silver(111)/tantalum(V) nitride (011) (pseudobrookite structure) stack / ML-r²SCAN+rVV10 (remark: this method failed a lab check) / work of separation: 1.0 J/m²
cadmium telluride (110) on top of PtAl(111), coincidence cell 4 / ML-r²SCAN+rVV10 (remark: this method failed a lab check) / work of separation: 1.6 J/m²
AlAs0.25Sb0.75/AlAs0.5625P0.4375 interface (substrate: GaAs0.75Sb0.25(110)) / ML-HSE06 + spin-orbit coupling (remark: this method failed a lab check) / electron barrier from the first layer into the second: 0.0 eV
CdCa2MgTe4 (space group P2_1/c, #14) / ML-r²SCAN+rVV10 / mean electron mass: 0.5 electron masses
AuRh3BiCo6Ba (space group F-43m, #216), V_Bi^{0}, Bi-rich growth conditions / ML-r²SCAN+rVV10 / defect formation energy: 1.7 eV
Nb2Mg4La2O15 (space group P-1, #2), magnesium diffusion via vacancies, ion charge: 2, path: the easiest / ML-HSE06 on a learned potential's paths / migration barrier: 1.5 eV
AuSn3Se2 (space group Cmmm, #65) / ML-r²SCAN+rVV10 / energy of formation: -0.3 eV per atom
V2BP (space group P6_3/mmc, #194) / ML-DFT-r2SCAN / resistivity at 300 K: 22 μΩ cm
CuSi7 (space group Fm-3m), (100) surface / ML-DFT-r2SCAN / surface energy: 1.1 J/m²
TaTi7C8 (space group Fm-3m, #225) / ML-DFT-r2SCAN / plasma frequency: 4.4 eV
aluminum antimonide (110) on top of lead zirconate (011) / ML-r²SCAN+rVV10 (remark: this method failed a lab check) / work of separation: 1.0 J/m²
RhPb/silicon(111), with Pd segregation / ML-DFT-r2SCAN / interface energy: -0.7 J/m²
In0.25Ga0.75As/Al0.875Ga0.125As on In0.1875Al0.8125P(001) / ML-HSE06 + spin-orbit coupling (remark: this method failed a lab check) / hole barrier from the first layer into the second: 0.6 eV
Cu0.61P0.2Au0.19 glass / ML-DFT-r2SCAN (remark: a learned potential made the glass; the modulus is about 15% above a fully relaxed glass's) / Young's modulus: 69 GPa
Si0.25Ge0.75/Si0.96875Ge0.03125 interface (substrate: Si(110)) / ML-HSE06 + spin-orbit coupling (remark: this method failed a lab check) / electron barrier from the first layer into the second: -0.1 eV
Pb3Cu4BaF16 (space group P4mm, #99) / ML-DFT-r2SCAN / electronic permittivity by r2SCAN: 3.1
disilicon dinitride oxide (110) on top of Zr5Al3C(10-10) / ML-r²SCAN+rVV10 (remark: this method failed a lab check) / work of separation: 2.5 J/m²
amorphous Ga86La14 oxide / ML-r²SCAN+rVV10 (remark: a learned potential made the glass) / formation energy: -2.3 eV/atom
Sr2Si5N8 (space group Pmn2_1, #31), As_Si / an ML model of the study of a defect (r²SCAN, against HSE06's band edges) (remark: further charges may be stable) / defect's formation energy in mid-gap, under the growth that favours it: 2.4 eV
C4H4Fe3O10P2 (space group P-1, #2) / ML-r²SCAN+U+rVV10 / mean electron mass: 23 electron masses
amorphous Hf0.8Y0.2O1.9–gallium nitride interface / ML-r²SCAN with hybrid band edges (remark: a learned potential made the glass; this method failed a lab check) / electron barrier: 1.8 eV
Li3P7 (space group P212121), Li on P's site, in the growth that favours it most / ML-r²SCAN+rVV10 with HSE06 band edges (remark: further charges may be stable) / formation energy with Fermi level in mid gap: 1.8 eV
Zr4PtAg (space group P4/mmm), (001) surface / ML-r²SCAN+rVV10 / work function: 4.3 eV
(170) AlTaB3 surface (space group Cmcm, #63) / ML-DFT-r2SCAN / work function: 4.4 eV
amorphous Si0.5Sr0.34Al0.16O1.58 / ML-DFT-r2SCAN (remark: a learned potential made the glass) / static dielectric constant: 8
Pt2GaGe3 (space group P-3m1, #164) / ML-DFT-r2SCAN / bulk modulus: 121 GPa
Fe4AlSi3C8 (space group P-4) / ML-DFT-r2SCAN / predicted band gap: 0.0 eV
gold in copper at 500 K / ML-DFT-r2SCAN / free energy of segregation to grain boundaries: -0.3 eV
YNiSb(110) with a tantalum triselenide (10-1) overlayer / ML-r²SCAN+rVV10 with HSE06 band edges (remark: this method failed a lab check) / electron barrier: 0.3 eV
omega-Hf, dilute Cu solute / ML-DFT-r2SCAN / heat of solution from its element: 0.7 eV
CuCdC2O6 (space group P2_1/c, #14) / ML-DFT-r2SCAN / predicted band gap: 1.4 eV
Sr0.5Pb0.5SnO3/lanthanum scandate interface (substrate: NaTaO3(001)) / an ML model of a dielectric-dependent hybrid + spin-orbit coupling (remark: this method failed a lab check) / hole barrier from the first layer into the second: 0.5 eV